Machine-learning estimates, not calculations

At the ML-r2SCAN+rVV10 level, P63/mcm Nb5N6(10-10) on P4/mmm CuAu(001) shows a work of separation of 3.1 J/m^2.